Estimates, from a fitted model

For each compound: ML-estimated band gap [eV]; ML-estimated highest phonon frequency [cm⁻¹]
Rb3Ag(CrO4)2: 2.01 940
Ba5Sc3O9F: 4.65 660
CrAgTe2: 0.04 230
BaCu2Ge0.1Sn0.9Se4: 1.61 260
Pt0.15Ne0.85: 9.49 1200
CSiSe: 2.27 1300
BeCu6Ge3S10: 1.77 550
Sr0.86Ge0.14S: 3.14 280
Ru0.7Pt0.3Se2 (Pnma): 0.54 280
RbSbO0.4Te1.6: 0.87 480
Cs3PdBr5: 1.80 220
MgTaAgS4: 1.67 410
AlSbO3 (P-31m): 3.78 780
MgTl4I6: 2.86 160
Ho2Au2Se6S: 1.13 310
SbPPd: 0.40 360
KTiVO5: 2.42 980
BaCu2Sn0.08Ge0.92S4: 2.46 400
B2N4Sr3: 3.49 1800
Pt2GeSe4 (Pnma): 0.90 270
NaAg3Se2: 0.93 200
HfS1.28Se0.72: 1.64 310
NiS1.91Se0.09: 0.46 460
Na3V2AsSe11: 1.30 370
GaGe2SbS5: 2.08 420
In2FeGeO6: 2.18 740
Cs0.03Rb1.97PtCl6 (Fm-3m): 2.16 340
Ca2MgF6: 11.38 480
NaGa3Fe2P6O22: 3.27 1200
Sc3ReO8: 2.31 860
ZnAg2GeS4: 2.54 390
Ce(GaS2)3: 2.27 410